# Approximate values from a learned model (not simulated directly)

a rhombohedral RbSmO$_2$(10$\bar{1}$4)/trigonal Cs$_2$PtC$_2$(10$\bar{1}$0) stack was studied in ML-r2SCAN+rVV10 (remark: this method failed a lab check), where its work of separation W$_{sep}$ equals 0.30 J m⁻².
Within ML-DD-RSH-CAM, the copper vacancy in wurtzite-stannite SnMgCu$_2$S$_4$ (remark: further charges may be stable) is found to have an ε(−/0) − E$_v$ of 0.30 eV.
Ir/Si site exchange in Ir$_3$Si$_4$ (iridium silicide) (space group #62) (charge: 0) was studied in ML-r²SCAN, where its close anti-site pair energy equals 2.41 eV.
Au$_5$GeAs$_4$ (space group #139) was studied in ML-r²SCAN, where its plasma frequency equals 7.26 eV.
Within ML-r2SCAN with HSE06 band edges, FeAl on Si(110) (remark: this method failed a lab check) is found to have a barrier height Φ$_{Bn}$ of 0.42 eV.
Y2Ag2In (space group P4/mbm) was studied in ML-r²SCAN, where its electrical resistivity at 300 K equals 48 uOhm cm.
Na$_2$Se$_2$S$_7$ (10$\bar{1}$) (space group #15) was studied in ML-r²SCAN, where its surface energy equals 0.13 J m⁻².
Within ML-r2SCAN with HSE06 band edges, InGaAs$_2$(110) covered by VPd$_2$ (remark: this method failed a lab check) is found to have a barrier height Φ$_{Bn}$ of -0.03 eV.
Within ML-r2SCAN+rVV10 with HSE06 band edges, hexagonal Mo$_2$GaC(0001) on a hexagonal WSe$_2$(0001) substrate (remark: this method failed a lab check) is found to have a barrier height Φ$_{Bn}$ of 0.54 eV.
intermetallic Gd$_2$Ni$_2$Ga (011) (space group #71) was studied in ML-r²SCAN, where its E$_{vac}$ − E$_F$ equals 2.86 eV.
PdNb3O8 (space group Ibam) was studied in ML-r2SCANh, where its ε$_∞$ equals 7.33.
Within ML-r2SCAN+rVV10, HfIn$_2$GeTe$_6$ (space group #147) is found to have a formation enthalpy of -0.47 eV per atom.
Within ML-r2SCAN+rVV10, the (11-22) surface of As2Te3 (space group P63) (from the bulk band edges) is found to have an ionization potential (IP) of 5.09 eV.
Within ML-RPBE, the (100) surface of Fe6BP (space group C2) is found to have a RPBE adsorption energy of Cl of -1.33 eV.
Within ML-r²SCAN, a (101) slab of Ba$_6$Bi$_3$O$_2$ (barium bismuth oxide) (space group #139) is found to have a surface energy of 0.42 J m⁻².
Within ML-r²SCAN, Tl in Ag at 750 K is found to have a GB segregation free energy of -0.23 eV.
Within ML-r2SCAN+rVV10, a perovskite NdGaO$_3$(001)/trigonal SiO$_2$(10$\bar{1}$0) stack (remark: this method failed a lab check) is found to have a work of separation W$_{sep}$ of 3.42 J m⁻².
diamond(111) covered by Rh was studied in ML-r²SCAN, where its interfacial energy per unit area (γ$_{int}$) equals 3.33 J m⁻².
intermetallic Y$_2$RuPtTa$_4$ (space group #38) was studied in ML-r²SCAN, where its formation enthalpy equals -0.35 eV per atom.
amorphous Ta44Sb41Ti15 oxynitride with 35% N was studied in an ML model of a learned potential, where its mass density ρ$_m$ equals 6.09 g/cm^3.
intermetallic TaNb$_2$Pt$_3$ (space group #51) was studied in ML-r²SCAN, where its rigidity modulus equals 122 GPa.
K2Co2B2P4O16(OH)2 (space group F222) was studied in ML-r²SCAN, where its conduction-band effective mass equals 16.1 m_0.
a L12 ThRh$_3$(110)/α-GaF$_3$(10$\bar{1}$4) stack was studied in ML-r2SCAN+rVV10 (remark: this method failed a lab check), where its work of separation W$_{sep}$ equals 1.76 J m⁻².
NiPd$_3$Te$_8$ (nickel palladium telluride) (space group #12) was studied in ML-r²SCAN, where its bulk modulus K equals 55 GPa.
Within ML-r²SCAN, intermetallic PrY$_8$PdRu$_6$ (space group #156) is found to have an electrical resistivity at 300 K of 20.6 uOhm cm.
Within ML-r²SCAN, Y3InCu20O16 (space group Pbcn) is found to have an estimated energy band gap of 1.11 eV.
Within an ML model of a dielectric-dependent hybrid with spin–orbit coupling, the PbTiO$_3$/BaTi$_{0.5}$Hf$_{0.5}$O$_3$ heterojunction grown on AgTaO$_3$(001) (remark: this method failed a lab check) is found to have a valence-band offset (first layer minus the second layer) of 1.24 eV.
the amorphous SiO$_2$/HfO$_2$ interface modified by an oxide layer of 50 at.% Mg and 50 at.% Pm on a cation basis was studied in ML-r²SCAN (remark: a learned potential made the glass; this method failed a lab check; the HfO2 is largely crystalline), where its ΔV$_T$ equals -0.460 V.
A neutral Ba vacancy in Ba3HgIn (space group Pmc21) (Ba-rich) was studied in ML-r²SCAN, where its E$_{form}$ equals 1.31 eV.
Zr$_2$InC (zirconium indium carbide) (space group #12) was studied in ML-GGA-PBEsol, where its bulk modulus K equals 124 GPa.
Within an ML model of a learned potential, glassy As-S-Se (33 at.% S and 33 at.% Se, balance As) is found to have a mass density ρ$_m$ of 3.62 g/cm^3.
NiCoZrScAs$_2$ (11$\bar{2}$0) (space group #160) was studied in an ML model of the study of adsorption in HSE06+D4 (starting from r2SCAN's structures), where its HSE06-D4 adsorption energy of CO equals -2.60 eV.